Approximate values from a learned model

Formula; Space group; System; Method; Remark; Result
ZrSi contact on SiGe(100); -; -; ML-r2SCAN with HSE06 band edges; this method failed a lab check; electron injection barrier 0.59 eV
tetragonal Er5InGa2; I4/mcm; -; ML-r²SCAN; -; ωp 1.85 eV
V3Co/a-ZrO2; -; -; ML-r²SCAN; a learned potential made the glass; unrelaxed work of separation 3.47 J/m^2
hexagonal Mg3OsI8; P6_3mc; W_Mg defect; an ML model of the study of a defect (r2SCAN+rVV10, against HSE06's band edges); further charges may be stable; mid-gap defect formation energy in the most favourable chemical-potential limit 2.52 eV
tetragonal Sr2P; I4/mmm; (101) surface plane; ML-r2SCAN+rVV10; -; workfunction 2.38 eV
rhombohedral yttrium oxide fluoride; R-3m; -; ML-r2SCAN, quasi-harmonic to first order; -; r2SCAN-calculated average linear thermal expansivity at T = 300 K 11.4 10⁻⁶/K
amorphous Ti0.6Er0.4O1.8 on AlGaAs2; -; -; ML-r2SCAN with hybrid band edges; "a learned potential made the glass; this method failed a lab check; 4f levels left out"; conduction-edge offset (Ti0.6Er0.4O1.8 relative to AlGaAs2) 0.33 eV
monoclinic ScZrNbSi2; Pm; -; ML-r²SCAN; -; predicted bandgap energy 0.00 eV
a-Si0.8Ga0.2O1.9 in contact with InAlAs2; -; -; ML-r2SCAN with hybrid band edges; "a learned potential made the glass; this method failed a lab check"; conduction-edge offset (Si0.8Ga0.2O1.9 relative to InAlAs2) 2.40 eV
Ba4Ti3O10; I4/mmm; F on O's site; ML-HSE06; further charges may be stable; E(0/+) - E_VBM 3.29 eV
triclinic CsSnSe3; P-1; Ge_Se defect; ML-r2SCAN+rVV10 with HSE06 band edges; further charges may be stable; E(0/+) - E_VBM 0.96 eV
NiAl(110)–Ga2O3(100) (β-gallia structure) interface; -; -; ML-r2SCAN+rVV10 with HSE06 band edges; -; electron injection barrier 0.29 eV
triclinic C16H13BrN2O4S; P-1; -; ML-r2SCAN+rVV10; -; predicted bandgap energy 2.52 eV
amorphous Ga₁₂Te₃₁Se₅₇ (at.%); -; -; ML-r2SCAN+D3; a learned potential made the glass; formation energy per atom -0.09 eV atom⁻¹
hexagonal LiAlC; P6_3mc; N_C defect; ML-HSE06; further charges may be stable; E(0/+) - E_VBM 2.37 eV
Bi4GeSe4; P-3m1; neutral Ge vacancy, Ge-rich; ML-r2SCAN+rVV10; -; formation energy E_f 0.56 eV
β-BiGaO3/β-Al1.5Ga0.5O3 on β-Al1.25In0.5Ga0.25O3(−201); -; -; an ML model of a dielectric-dependent hybrid+SOC; this method failed a lab check; Ec(β-Al1.5Ga0.5O3) - Ec(β-BiGaO3) 1.54 eV
tetragonal Th2Ag; P4/mmm; -; ML-r2SCAN, quasi-harmonic to first order; -; r2SCAN-calculated average linear thermal expansivity at T = 300 K 10.9 10⁻⁶/K
hexagonal TiCo6Si6; P6/mmm; -; ML-r²SCAN; -; E_form -0.45 eV atom⁻¹
monoclinic Ca3Ge2As4; P2_1/c; S_As defect; ML-r2SCAN with HSE06 band edges; further charges may be stable; E(-/0) - E_VBM 1.13 eV
tetragonal PtAuAl2; P4mm; (110) surface plane; ML-r²SCAN; -; surface energy γ 1.07 J/m^2
Zr2Ag contact on ZnO(000-1); -; -; ML-r2SCAN with HSE06 band edges; this method failed a lab check; electron injection barrier -0.13 eV
glassy Se0.56Ga0.21As0.17S0.06; -; -; ML-r²SCAN; a learned potential made the glass; εs 12.1
orthorhombic GdAmO3; Pnma; (100) surface plane; ML-RPBE; -; DFT-RPBE adsorption energy E_ads of N 1.57 eV
Pt3Os/a-HfO2; -; -; ML-r²SCAN; "a learned potential made the glass; this method failed a lab check"; effective work function 4.92 eV
Os11RhSi12; P3; -; ML-r2SCAN, quasi-harmonic to first order; -; r2SCAN-calculated average linear thermal expansivity at T = 300 K 4.0 10⁻⁶/K
amorphous Si61Sc34Ta5 oxynitride with 27% N; -; -; an ML model of a learned potential; -; mass per unit volume 3.30 g/cm³
BaIn2HfN4; P4mm; -; ML-r²SCAN; -; predicted bandgap energy 1.14 eV
In0.8125Ga0.1875As/In0.125Al0.125Ga0.75Sb on GaSb(001); -; -; ML-HSE06+SOC; this method failed a lab check; Ev(In0.8125Ga0.1875As) - Ev(In0.125Al0.125Ga0.75Sb) -0.50 eV
K2CrO3(SO4); P21/c; (20-1) surface, from the bulk band edges; ML-r²SCAN; -; ionisation energy 6.82 eV
Ni17Rh15; P4/mmm; -; ML-r²SCAN; -; shear modulus G 109 GPa
tetragonal Y8Fe24S16Br9N3O4; I4mm; -; ML-r²SCAN; -; ωp 0.74 eV